Compound & Space group & Functional & Result \\
\hline
LiCaPO₄ & P6₃ & ML-r2SCAN meta-GGA & clamped-ion dielectric permittivity ε(∞) 2.7 \\
Al₂SnSe & Cm & ML-HSE06 hybrid DFT & clamped-ion dielectric permittivity ε(∞) 10 \\
ordered K₀.₇₅Na₀.₂₅VO₃ & C2/m & ML-r2SCAN meta-GGA & r2SCAN high-frequency relative permittivity 3.1 \\
MgAl₃GeN₅ & Cmc2₁ & ML-r2SCAN meta-GGA & r2SCAN high-frequency relative permittivity 4.4 \\
TeSiO₃ & P-1 & ML-r2SCAN+U and HSE06 & clamped-ion dielectric permittivity ε(∞) 3.8 \\
BaWO₄ & I4₁/a & ML-r2SCAN meta-GGA & r2SCAN high-frequency relative permittivity 3.2 \\
Sc₂CrMo₂O₁₂ & Fmm2 & ML-HSE06 hybrid DFT & clamped-ion dielectric permittivity ε(∞) 3.3 \\
TiGe₃O₈ & Immm & ML-r2SCAN meta-GGA & clamped-ion dielectric permittivity ε(∞) 4.8 \\
ZnCd₂B₆Se₁₂ & P3 & ML-r2SCAN meta-GGA & r2SCAN high-frequency relative permittivity 6.7 \\
ZrSn2S6 & Cmmm & ML-r2SCAN meta-GGA & r2SCAN high-frequency relative permittivity 7.6 \\
Cs₃ZnCl₅ & Pna2₁ & ML-HSE06 hybrid DFT & clamped-ion dielectric permittivity ε(∞) 2.6 \\
ZnAl₂S₄ & I-42m & ML-HSE06 hybrid DFT & clamped-ion dielectric permittivity ε(∞) 4.7 \\
Cs2SbF5 & Cmcm & ML-HSE06 hybrid DFT & clamped-ion dielectric permittivity ε(∞) 2.3 \\
YScTe₂S₂ & P1 & ML-HSE06 hybrid DFT & clamped-ion dielectric permittivity ε(∞) 10 \\
BaCo₂V₂O₈ & I4₁/acd & ML-r2SCAN+U and HSE06 & clamped-ion dielectric permittivity ε(∞) 4.2 \\
Ti₂Tl₂W₃O₁₆ & C2 & ML-r2SCAN meta-GGA & r2SCAN high-frequency relative permittivity 5.9 \\
PbZn₂O₄ & Imma & ML-r2SCAN meta-GGA & clamped-ion dielectric permittivity ε(∞) 5.2 \\
Fe₂(SO₄)₃ & R-3 & ML-HSE06 hybrid DFT & clamped-ion dielectric permittivity ε(∞) 3.1 \\
KVHP₃O₁₀ & C2/c & ML-HSE06 hybrid DFT & clamped-ion dielectric permittivity ε(∞) 2.6 \\
Zn₃₂Ta₁₅SbO₇₂ & P3 & ML-HSE06 hybrid DFT & clamped-ion dielectric permittivity ε(∞) 4.1 \\
RaPb2TeO2 & P-3m1 & ML-r2SCAN meta-GGA & r2SCAN high-frequency relative permittivity 8 \\
TlTaO4 & I41/a & ML-HSE06 hybrid DFT & clamped-ion dielectric permittivity ε(∞) 5.1 \\
Ba2PtHfO6 & C2/m & ML-HSE06 hybrid DFT & clamped-ion dielectric permittivity ε(∞) 4.8 \\
Sm₆MoO₁₂ & P6₃22 & ML-r2SCAN meta-GGA & r2SCAN high-frequency relative permittivity 4.5 \\
spinel MgSc₂Te₄ & - & ML-r2SCAN and r2SCAN+rVV10 & clamped-ion dielectric permittivity ε(∞) 8 \\
ordered Rb₁.₅K₀.₅LiFeF₆ & R3m & ML-HSE06 hybrid DFT & clamped-ion dielectric permittivity ε(∞) 2.2 \\
LiTi₆Nb₃O₂₀ & C2 & ML-HSE06 hybrid DFT & clamped-ion dielectric permittivity ε(∞) 5.0 \\
Rb3Na3Mn5Si12PO35 & P-1 & ML-HSE06 hybrid DFT & clamped-ion dielectric permittivity ε(∞) 2.6 \\
SrCa₃YCu₃Te₇ & P-1 & ML-r2SCAN and PBEsol+U & clamped-ion dielectric permittivity ε(∞) 9 \\
La₃Y₆In₂GaTe₁₈ & P2₁/c & ML-r2SCAN meta-GGA & clamped-ion dielectric permittivity ε(∞) 9 \\
Zn₄Ti₃Ge₃O₁₆ & P-1 & ML-r2SCAN and HSE06 & clamped-ion dielectric permittivity ε(∞) 4.1 \\